Estimates, from a fitted model

For each compound: ML-estimated C12 [GPa]; ML-estimated thermal conductivity κ [W/(m K)]
Ca3LuPWO10 67, 1.6
Ce5Sn6Mo5 63, 2.5
Ag0.97Au0.03 92, 360
CoCs 7.1, 4.5
Fe0.87Ni0.13 (#225) 133, 63
Ta0.1W0.9 195, 110
Pb0.95Ca0.05F2 (#225) 45.7, 1.1
Zn0.74Fe0.18Mg0.02Ni0.06Al1.99O4 172, 7.4